# ML estimates for real and hypothetical materials (not calculations)

compound, space group, theory, interband ε2 (1.25 eV)
Ir2AlSi2, P4/mmm, ML-r²SCAN, 14.2